Estimated by a model fitted to DFT

With ML-r2SCAN+rVV10, we obtain for Pm-3m PrHg(110) on Fm-3m LaMg3(110) a work of separation W$_{sep}$ of 1.84 J/m2.